ML estimates for real and hypothetical materials.

InGaP (18.75% In)/AlP interface, coherently strained to (110)-oriented Ge | ML-HSE06 with spin–orbit coupling (remark: this method failed a lab check) | conduction band offset ΔE_c (positive if lower in In0.1875Ga0.8125P): -0.37 eV
CuPd (110) coating on β-silicon nitride-structured Si3N4 (10−10) | ML-r²SCAN+rVV10 (remark: this method failed a lab check) | reversible work per unit area to separate the interface into two free surfaces: 2.30 J/m²
two-layer GaTe3 slab | ML-r²SCAN+rVV10 (remark: this method failed a lab check) | energy per unit area required to separate the layers: 0.316 J/m²
NaRbO (#62), (102) face, from the bulk band edges | ML-r²SCAN | valence band maximum below the vacuum level: 2.25 eV
Si3Ge (P-4m2), Ge and Si on each other's sites, charge: 0 | ML-r²SCAN | energy required to interchange two atoms on nearby lattice sites: -0.12 eV
cubic Fe (110) deposited on orthorhombic YF3 (010) | ML-r²SCAN+rVV10 with HSE06 band edges (remark: this method failed a lab check) | Schottky barrier to the conduction band: 3.50 eV
MnTe2O5 (#62), (010) face | ML-r²SCAN | valence band maximum below the vacuum level: 5.22 eV
CaKAsS3 (#6) | ML-HSE06 | estimated band gap: 2.23 eV
NiSc2Si (#11), (001) face | ML-r²SCAN | E_ad of H using r²SCAN: -0.81 eV
ordered PbZr0.25Ti0.75O3 (#107) | ML-r²SCAN | ion-clamped dielectric constant (r²SCAN): 5.91
Pa3Co2Sc2 (#12) | ML-r²SCAN | estimated band gap: 0.00 eV
HfPd2O (#225), (111) face | ML-r²SCAN | γ_surf: 0.88 J/m²
Er2Al3Si3Ge3Ru7 (#44) | ML-r²SCAN | shear modulus of elasticity: 102 GPa
LuO2H2Cl (#11) | ML-HSE06 | estimated band gap: 6.29 eV
RhMn6Zr2 (#12), (001) face | ML-r²SCAN | γ_surf: 2.00 J/m²
Y22MoC6 (#225), (111) face | ML-RPBE | E_ads(N) from RPBE: -2.53 eV
ordered Cs0.5Rb0.5Ag2Se2 (#164) | ML-r²SCAN | bulk elastic modulus: 29.8 GPa
BiCaO2Cl (#11) | ML-r²SCAN | static dielectric constant: 12.4
Co3Al9Be4Th2 (#12), (001) face | ML-r²SCAN | work function φ: 4.06 eV
Pd (Fm-3m), dilute Ag solute | ML-r²SCAN | solution energy referenced to the solute's elemental chemical potential: -0.01 eV
Ge4As4OsRu3 (P-1), interstitial Ta, in the growth that favours it most | ML-r²SCAN with HSE06 band edges (remark: further charges may be stable) | defect formation energy E^f for a mid-gap Fermi level: 3.81 eV
La4Ir2Pd (C2/m) | ML-PBEsol | bulk resistivity at room temperature: 55 μΩ·cm
Pt4Pd2ZnSc2La15 (#5) | ML-r²SCAN | ΔH_f: -0.59 eV per atom
Cu with Tl in solid solution (850 K) | ML-r²SCAN | free energy of grain boundary segregation: -0.72 eV
NdYIn2O6 (P31m), interstitial Sn | an ML model of the study of a defect (r²SCAN, against HSE06's band edges) (remark: further charges may be stable) | defect formation energy (DFE) with E_F at the center of the band gap, under defect-favoring growth conditions: 1.76 eV
HgCdTe (68.75% Hg)/CdS0.1875Se0.0625Te0.75 interface, coherently strained to (110)-oriented Cd0.5Mg0.5Te | ML-HSE06 with spin–orbit coupling (remark: this method failed a lab check) | conduction band offset ΔE_c (positive if lower in Hg0.6875Cd0.3125Te): 0.47 eV
BiRbTe2 (#194) | ML-r²SCAN+rVV10 | shear modulus of elasticity: 16.4 GPa
TcV3Ni2 (#166) | ML-r²SCAN | bulk elastic modulus: 236 GPa
Al24.7Ba23.7O33.6N18.1 glass | ML-r²SCAN (remark: a learned potential made the glass) | zero-frequency dielectric constant: 14.6
Rh (#194), isolated Pd impurity | ML-r²SCAN+rVV10 | solution energy referenced to the solute's elemental chemical potential: 0.32 eV
AlInO3 (#148), (0001) face, from the bulk band edges | ML-HSE06 | valence band maximum below the vacuum level: 6.88 eV
AlLuO3 (#167) | ML-r²SCANh (remark: without LO-TO splitting) | highest phonon wavenumber at q = 0 (without LO–TO splitting): 772 1/cm